Approximate values from a learned model for possibly hypothetical materials

Ag3 Mn7 Ni9 O18 (P-1) / ML-r2SCAN+U / largest atomic moment 3.9 μB
Li2MnCrO6 (P-62c) / ML-r2SCANh / largest atomic moment 2.43 μB
Cl12 Hf1 Ni2 Ru1 (P-1) / ML-r2SCAN+U+rVV10 / largest atomic moment 1.71 μB
Fe1 Mo17 Ni1 S39 Zr3 (P1) / ML-r²SCAN / largest atomic moment 3.42 μB
Mn4Co4Ni4GeSi3 (P-43m) / ML-r²SCAN / largest atomic moment 3.48 μB
Co3As2MoO9 (P4/mmm) / ML-r²SCAN / largest atomic moment 2.43 μB
Na3Ti4MoN9 (P21/m) / ML-r²SCAN / largest atomic moment 0.233 μB
Zn2NiF6 (P-3) / ML-r2SCAN+U+rVV10 / largest atomic moment 1.75 μB
ScMnGa2 (P21/m) / ML-r²SCAN / largest atomic moment 3.56 μB
O12 Ru3 Tc3 Th1 Zr1 (P-1) / ML-r2SCAN+U / largest atomic moment 1.12 μB
K3Sr2OsO6 (C2/m) / ML-HSE / largest atomic moment 1.50 μB
Fe6Zr21C26 (I4mm) / ML-r²SCAN / largest atomic moment 2.33 μB
Y7ScV8O32 (I-4) / ML-r²SCAN / largest atomic moment 0.73 μB
Co4InAs3 (Imm2) / ML-r2SCAN+rVV10 / largest atomic moment 0.74 μB
O6 Sr1 Te1 V1 (P-31c) / ML-r2SCAN+U / largest atomic moment 0.75 μB
MnPt4Sc3 (I4/mmm) / ML-r²SCAN / largest atomic moment 4.2 μB